Calculated results with some random noise added

β-Si3N4, Mg atom occupying a Si site beside a C_Si substitution
functional: approximate HSE06
remark: some electrons of C_Si–Mg_Si(-4) may be the host's own; C_Si–Mg_Si(-4) may not be converged
ε(-2/-4) − E_V: 5.41 eV